Surrogate-model predictions for known or invented materials:

Formula  Theory  Electronic permittivity
defect chalcopyrite mercury indium selenide  ML-r2SCAN and r2SCAN+rVV10  7.73